Machine-learning estimates, not calculations

baddeleyite-type HfO2, complex of a single Lu atom replacing Hf and a single Sn atom replacing Hf at nearest-neighbour separation by ML-HSE06 => energy gain upon Lu_Hf(-1) + Sn_Hf(0) → Lu_Hf–Sn_Hf(-1) 0.06 eV
monoclinic ZrO2 (P21/c), Fe-on-Zr substitution paired with one Al atom in place of a host Zr atom at nearest-neighbour distance by ML-estimated HSE06 => energy released by the reaction Al_Zr(-1) + Fe_Zr(-2) → Al_Zr–Fe_Zr(-3) -0.13 eV
β-Ga2O3 (C2/m), complex of C occupying one Ga site and substitutional Mo on the Ga site at nearest-neighbour separation by estimated HSE06 => binding energy (attraction positive) for C_Ga(+1) + Mo_Ga(0) → C_Ga–Mo_Ga(+1) 0.35 eV
h-BN, nearest-neighbor pair of a Li_B substitution and F substituting for N by ML-estimated HSE06 => reaction energy gain for F_N(+2) + Li_B(-1) → F_N–Li_B(+1) 5.04 eV
silicon, complex of a B atom occupying a Si site and Lu replacing a Si atom by ML-estimated HSE06 (remark: shallow levels aren't counted) => +1/0 charge-state transition energy above the VBM 0.12 eV
bulk 2H-WSe2, Zr interstitial, q = +2 by ML-estimated r2SCAN => migration enthalpy 1.72 eV
SiC (P63mc), substitutional Fe on the Si sublattice diffusing with a Si vacancy in the -2 charge state, 4H by ML-HSE06 => migration barrier 3.7 eV
litharge-type SnO, nearest-neighbor pair of a W_Sn substitution and substitutional Mg on the Sn sublattice by ML-predicted HSE06 => binding energy (positive if they attract) (Mg_Sn(-2) + W_Sn(+2) → Mg_Sn–W_Sn(0)) 1.14 eV
GeO2, +1 state of mobile interstitial B, α-quartz by surrogate r2SCAN => rate-limiting migration barrier 1.51 eV
HfZrO4 (Pc), C_Hf-Si_O complex, an ordered alloy by ML-HSE06 => pair binding energy at total charge +6 3.89 eV
zinc-blende ZnSe, +3 state of Ta atom at an interstitial site by ML-predicted r2SCAN => activation energy for migration 1.29 eV
wurtzite ZnO, Mn on the Zn sublattice in the first coordination shell of a single Si atom replacing Zn by ML-HSE06 => binding energy (positive if they attract) (Mn_Zn(0) + Si_Zn(+2) → Mn_Zn–Si_Zn(+2)) 0.14 eV